tetragonal Hf$_3$Pd$_4$Sb$_4$ (hafnium palladium antimonide) [I-42m, tetragonal]
functional: ML-r2SCAN
minimum lattice thermal conductivity: 0.605 W/(m K)

monoclinic PdGeSe$_3$ [C2/m, monoclinic]
functional: ML-r2SCAN and r2SCAN+rVV10
ionic permittivity: 1.04

monoclinic SbON [C2/m, monoclinic]
functional: ML-r2SCANh
estimated least direct gap: 3.01 eV

Sr6In3Ga3As8P4 [P-4m2]
functional: ML-r2SCAN+rVV10 and r2SCAN
largest longitudinal e: 0.15 C/m²

orthorhombic NaSeO$_2$(BO$_3$) [Pbcm, orthorhombic], (100) face, from the bulk band edges
functional: ML-r2SCAN
electron affinity: 3.86 eV

tetragonal Ti$_5$Mo$_2$Si (titanium molybdenum silicide) [I4/mmm, tetragonal]
functional: ML-r2SCAN
reflectance (450 nm): 54.2 %

orthorhombic MgRh intermetallic [Cmcm, orthorhombic]
functional: ML-r2SCAN
vibrational free energy (100 K): 32.8 meV/atom

orthorhombic SrAl$_2$SnSe$_4$ (strontium aluminum tin selenide) [I222, orthorhombic]
functional: ML-r2SCAN shifted to the HSE06 gap
refractive index at long wavelengths: 2.82

tetragonal MnCuFe$_4$ intermetallic [P4/mcc, tetragonal]
functional: ML-r2SCAN
lead of parallel spins over the best other order: -1 meV per magnetic atom

tetragonal Li$_2$MgGeTe$_4$ [I-42m, tetragonal]
functional: ML-r2SCAN+rVV10
minimum lattice thermal conductivity: 0.363 W/(m K)

monoclinic Zr$_2$SnPdO$_8$ (zirconium tin palladium oxide) [C2/m, monoclinic], at a temperature of 300 K
functional: ML-r2SCAN
lattice thermal conductivity (c): 16.1 W/(m K)

hexagonal CaCu$_2$Ge$_3$ (calcium copper germanide) [P6/mmm, hexagonal]
functional: ML-r2SCAN
bulk over shear modulus: 2.58

orthorhombic Ba$_3$Cr$_2$O (barium chromium oxide) [Pbam, orthorhombic], (110) face
functional: ML-r2SCAN+rVV10
estimated gap at face: 0.33 eV

hexagonal TbAl$_2$ intermetallic [P6$_3$/mmc, hexagonal]
functional: ML-r2SCAN
volume: 20.4 Å³ per atom

LuN(100)/SrNiF$_6$(10-10) heterostructure
functional: ML-r2SCAN+rVV10 with HSE06 band edges
conduction offset (film less substrate): 0.32 eV

orthorhombic CePtGe (cerium platinum germanide) [Pmmn, orthorhombic]
functional: ML-r2SCAN
transverse sound speed: 1.93 km/s

Mo2Fe3Rh [P63/mmc]
functional: ML-r2SCAN
width of hyperbolic range: 0.000 eV

tetragonal CaAg$_2$Nb$_4$O$_{12}$ (calcium silver niobium oxide) [P4/nbm, tetragonal], at a temperature of 300 K
functional: ML-r2SCAN
frequency below which heat is carried (50%): 81.4 cm-1

Cu5AuAl6 [P21/m]
functional: ML-r2SCAN
daylight through a 10 nm film: 13.6 %

Mg6Al12Pd13Pt5 [P-1]
functional: ML-r2SCAN
colour CIELAB (L*): 82.3

hexagonal Y$_3$NiInS$_7$ (yttrium nickel indium sulfide) [P6$_3$, hexagonal]
functional: ML-r2SCAN
vibrational free energy (200 K): 15.7 meV/atom

trigonal NiTiSnO$_6$ (nickel titanium tin oxide) [P312, trigonal]
functional: ML-r2SCAN and HSE06
largest longitudinal d: 1.6 pC/N

Si30BC28N [P3]
functional: ML-r2SCAN
largest thickness coupling k2: 0.02 %

tetragonal Y$_2$Ir$_4$InGe$_3$ (yttrium iridium indium germanide) [P-4m2, tetragonal]
functional: ML-r2SCAN
sunlight absorbed by an opaque piece: 45.1 %